* CuSc3O6 [Ibca]: ML-HSE06 high-frequency dielectric constant ε_∞ 4.89
* Ni2MoO6 [C222]: ML-HSE06 high-frequency dielectric constant ε_∞ 5.28
* Al3Tl2In2GaN8 [P1]: ML-r2SCANh high-frequency dielectric constant ε_∞ 6.12
* C10H24AlNO [P-1]: ML-r2SCAN electronic contribution to the dielectric constant from r2SCAN 2.37
* Mg3ZnAs3PSe12 [C2/m]: ML-HSE06 high-frequency dielectric constant ε_∞ 8.01
* Li2SnO3 [C2/c]: ML-r2SCAN high-frequency dielectric constant ε_∞ 3.48
* CaBr2O6 [Pbcn]: ML-r2SCAN high-frequency dielectric constant ε_∞ 3.09
* Sr8Zr3TiGe4O24 [Pm-3m]: ML-HSE06, on the structure from r2SCAN high-frequency dielectric constant ε_∞ 4.07
* NaCaVF6 [P42nm]: ML-HSE06 high-frequency dielectric constant ε_∞ 2.04
* Ca2ScPaO6 [P2_1/c]: ML-r2SCAN electronic contribution to the dielectric constant from r2SCAN 4.10
* CsAuS [Amm2]: ML-r2SCAN and r2SCAN+rVV10 high-frequency dielectric constant ε_∞ 4.30
* Ba2CdTe3 [Pnma]: ML-HSE06 high-frequency dielectric constant ε_∞ 6.37
* Sr2Po3Se2O9 [P-1]: ML-r2SCAN high-frequency dielectric constant ε_∞ 4.20
* Mn(IO3)(O2) [Cc]: ML-r2SCAN high-frequency dielectric constant ε_∞ 5.30
* Ba5Sc6O14 [Cmc21]: ML-r2SCAN high-frequency dielectric constant ε_∞ 3.76
* Ta2MoCO2F14 [Cm]: ML-HSE06 high-frequency dielectric constant ε_∞ 2.19